Q: What does ML-DD-RSH-CAM give for the v_O defect in GaVO4 (I-4, tetragonal) (remark: further charges may be stable)?
A: The acceptor ionization energy (0/-1) is 6.73 eV.

Task: estimate the ML-r²SCAN result for LaPt2Ga2 (P63mc, hexagonal).
Answer: formation energy per atom -1.02 eV per atom

Task: estimate the ML-r2SCAN+rVV10 with HSE06 band edges result for an orthorhombic LaInO3(110)/tetragonal CsAgO(110) junction.
Answer: Ev(LaInO3) - Ev(CsAgO) -0.62 eV

Task: estimate the ML-r2SCAN+rVV10 result for a single copper impurity atom in Sr (C2/m, monoclinic).
Answer: solution energy relative to the elemental solute 0.82 eV

Task: estimate the ML model of a dielectric-dependent hybrid+SOC result for the β-(AlxIn1−x)2O3 (x = 0.75)/β-(InxGa1−x)2O3 (x = 0.125) heterojunction, (001) orientation, at the in-plane lattice constant of β-Ga2O3 (remark: this method failed a lab check).
Answer: Ev(β-Al1.5In0.5O3) - Ev(β-In0.25Ga1.75O3) -0.28 eV

Q: What does ML-r2SCAN+rVV10 give for Bi2Te3(01-18) surface (R-3m, rhombohedral)?
A: The surface energy σ is 0.40 J m⁻².

Q: What does ML-r2SCAN+U give for LaMn15CrSbO30 (P-1, triclinic)?
A: The CBM effective mass is 2.21 m_0.

Q: What does ML-HSE06+SOC give for the Al0.4375Ga0.5625As0.25Sb0.75/In0.25Al0.4375Ga0.3125Sb heterojunction, (001) orientation, at the in-plane lattice constant of GaAs (remark: this method failed a lab check)?
A: The Ev(Al0.4375Ga0.5625As0.25Sb0.75) - Ev(In0.25Al0.4375Ga0.3125Sb) is -0.30 eV.